ML estimates for real and hypothetical materials.

ML-r2SCAN meta-GGA predicts that Sr4Ti11O26 (P1) has an electron band mass of 7.3 m₀.
ML-r2SCAN+rVV10 with HSE06 band edges predicts that Cu2O (110)/SrBi2O4 (100), coincidence cell 2 has a valence band offset ΔEv (positive if lower in SrBi2O4) of 1.78 eV.